Estimates for ideal, clean interfaces

Formula, Theory, Work of separation [J/m²]
I4/mmm Pt2Si(101) on P-62m Pt2Ge(10-10), surrogate r2SCAN+rVV10, 2.95
Nb4O5(100) grown on FeNi(101), surrogate r2SCAN+rVV10, 3.2